# Machine-learning estimates for real and hypothetical materials (not calculations)

Within ML-r²SCAN, Co₀.₃₉Fe₀.₃₃B₀.₂₂C₀.₀₆ metallic glass (remark: a learned potential made the glass; the modulus is about 15% above a fully relaxed glass's) is found to have an elastic modulus (E) of 191 GPa.
Within ML-r²SCAN+rVV10, UGeS (space group P4/nmm) is found to have an elastic shear modulus of 63 GPa.